Estimates, from a fitted model

# ML-estimated static dielectric constant; ML-estimated Debye temperature [K]; ML-estimated thermal conductivity κ [W/(m K)]; ML-estimated hardness [gigapascals]; ML-estimated formation enthalpy [eV/atom]
AuBaICl4: 7.4 130 0.45 0.84 -1.39
Al2YO4: 10.6 720 10 15.8 -3.63
La3Nb3CuO13: 29.4 410 1.8 7.6 -3.14
NaTaZnO4: 14.0 380 2.1 6.0 -2.56
BiI2.9Cl0.1: 9.8 110 0.39 0.67 -0.39
Zn5Pr2Ba3O11: 18.0 360 1.7 6.2 -2.60
Cm Sr4LuB3O10: 10.4 400 1.7 5.8 -3.24
Tb0.9Ho0.1MnO3: 17.8 460 2.5 13.4 -3.04
MoAgLiO4: 8.0 260 1.2 2.57 -1.74
Be0.1Mg0.9O: 10.2 910 15 9.1 -3.11
LaBaO3: 30.5 310 2.2 4.43 -3.21
Mg0.87Be0.13S: 14.0 510 3.4 2.63 -1.65
Sr2DyNbO6: 28.8 440 2.3 7.4 -3.41
WIrNiO6: 15.2 420 6.6 11.2 -1.51
NbTiErO6: 25.5 480 2.2 7.1 -3.36
B4Ca2Ge4O19Sm2: 10.1 540 2.5 8.7 -2.80
Sc12SiO20 (I23, #197): 16.9 660 5.5 11.3 -3.82
MoAgKO4: 7.7 220 1.0 1.77 -1.73
BiNbZrO6: 65 400 1.7 5.4 -2.70
SnSrGe3O9: 8.7 420 2.6 6.2 -2.19
CsSm3I10: 8.5 110 0.37 0.80 -1.66
CuMnGd2S6: 17.9 280 1.4 3.18 -1.46
ScLaSrO4 (I4/mmm, #139): 24.8 470 2.5 7.1 -3.68
NiCuO2: 10.6 440 11 5.4 -1.05
P-1 As2O7Te: 11.2 330 2.8 4.73 -1.28
MnH2I2O: 6.6 160 1.3 1.16 -0.92
Na5Ta3Ni2O12: 16.1 420 2.3 6.3 -2.46
HoTiNbO6: 25.6 480 2.1 7.1 -3.37
TbCdO3: 18.4 340 3.4 5.9 -2.59
magnesium orthotellurate (Mg3TeO6): 9.2 610 5.7 8.8 -2.47
K10Ca3Fe2F22: 6.7 360 1.7 1.74 -3.24
Sr0.9Ba2.1LaTa3O12: 35.7 360 1.3 7.4 -3.37